Q: What does ML-DFT-r2SCAN give for V6TaMo2 (space group C2/m)?
A: The absorptive part of the interband relative permittivity at 1.25 eV is 30.

Task: estimate the ML-DFT-r2SCAN result for thallium copper zinc sulfide (TlCu₃ZnS₃) (space group Pmm2, No. 25).
Answer: cohesive energy (E_coh) 3.4 eV per atom

Task: estimate the ML-r²SCAN+rVV10 result for SrCaHgSbP (space group P-1).
Answer: predicted min. direct gap (incl. SOC) 0.5 eV

Q: What does ML-DFT-r2SCAN give for C₄Mn₅Ru (space group P4/mmm, No. 123)?
A: The spin polarization at EF is -6 %.

Q: What does ML-DFT-r2SCAN give for La3AgSiSe7 (space group P63)?
A: The hole eff. mass (ab plane) is 1.0 m_e.

Task: estimate the ML-DFT-r2SCAN result for Ni8RhS8 (space group Fm-3m).
Answer: spontaneous magnetization 0.06 T

Q: What does ML-DFT-r2SCAN give for monoclinic ScSr₂SbO₆?
A: The average sound velocity is 4.4 km s⁻¹.

Q: What does ML-DFT-r2SCAN give for the Co-Bi-Sn compound Co₂BiSn (space group I4̄2m, No. 121)?
A: The cohesive energy (E_coh) is 3.5 eV per atom.

Q: What does ML-DFT-r2SCAN give for yttrium technetium silicide (YTc₂Si) (space group Pmn2₁, No. 31)?
A: The B/G is 2.8.

Q: What does ML-r²SCANh give for GdNb2Se6 (space group Pmma)?
A: The spontaneous magnetization is 0.07 T.

Task: estimate the ML-DFT-HSE06 result for magnesium titanium nitride (Mg₄TiN₄) (space group P2/m, No. 10).
Answer: predicted minimum direct band gap 2.9 eV

Q: What does ML-DFT-r2SCAN give for the Sc-Zr-Ir compound ScZrIr₂ (space group I4/mmm, No. 139)?
A: The universal anisotropy index A^U is 0.3.